crystal & symmetry & method & ratio of absorption cross-section to particle volume for a small sphere suspended in water at wavelengths of 400 to 700 nm [μm²/μm³] \\
\hline
Nb3N2 & R-3c, no. 167 & ML-r²SCAN & 12.3 \\
CrIr2O7 & C2/c, no. 15 & ML-r2SCAN+rVV10 & 15.1 \\
Pd3TeAg8 & C2/m & ML-r²SCAN & 22.7 \\
YIr4Rh2 & P4_2/mnm, no. 136 & ML-r²SCAN & 9.9 \\
Co6GaSn & I-4 & ML-r²SCAN & 18.8 \\
TaNbVNi2Pt2W & Pmmm, no. 47 & ML-r²SCAN & 10.6 \\
ordered Zr0.75Ti0.25Zn2 & R3m, no. 160 & ML-r²SCAN & 18.3 \\
ScTiRh6 & P4/mmm & ML-r²SCAN & 9.8 \\